# Learned estimates of DFT results for real and hypothetical materials (not calculations)

Formula, Symmetry, Case, Theory, Remark, Result
AuInLu, P-62m, -, ML-DFT-r2SCAN, -, atomisation energy per atom including spin-orbit effects 4.1 eV per atom
AlMo2Ni, Fm-3m, -, ML-DFT-r2SCAN, -, volume-specific absorption cross-section σ_abs/V of a small sphere in H₂O (700–1350 nm) 4.1 μm²/μm³
CaO3Sn, Pnma, Cl replacing O, ML-r²SCAN with HSE06 band edges, further charges may be stable, transition level ε(+1/0) measured down from the CBM 0.0 eV
BiMn3V4O12, R-3, -, ML-r²SCAN+U, -, bandwidth of the spin-wave dispersion 172 meV
Au6TaTi, C2/m, -, ML-DFT-r2SCAN, -, heat of formation with spin-orbit effects included -0.2 eV per atom
NiSiV2, Immm, -, ML-DFT-r2SCAN, -, ρλ along the worst axis 21 ×10⁻¹⁶ Ω m²
InMn7O12, Im-3, -, ML-r²SCAN+U, -, real permittivity ε′ at 633 nm 2
GaHfV, P4/nmm, -, ML-DFT-r2SCAN, -, stiffness coefficient c33 252 GPa